# A fitted model's guesses for materials that may not exist

According to ML-r²SCAN, K3Na2AgF9 (space group P-3m1) has a ħω_p (max) of 0.56 eV.
According to ML-r²SCAN, Ba2Ni3GaCu4 (space group P-4m2) has a ħω_p (max) of 3.82 eV.
According to ML-r²SCAN+rVV10, Y4Sb2PN2 (space group C2/m) has a ħω_p (max) of 3.59 eV.
At the ML-r²SCAN+rVV10 level, AlV6Ga2S15 (space group Cmcm) shows a ħω_p (max) of 0.34 eV.
According to ML-r²SCAN, Sr2Ir4AlGe3 (space group P-4m2) has a ħω_p (max) of 4.27 eV.
According to ML-r²SCAN, La3Ir4Ga7 (space group R-3) has a ħω_p (max) of 3.53 eV.
According to ML-r²SCAN, LaYIn7AsPt7 (space group P-3) has a ħω_p (max) of 4.13 eV.
According to ML-r²SCAN, EuZr6WO16 (space group P4/mmm) has a ħω_p (max) of 0.61 eV.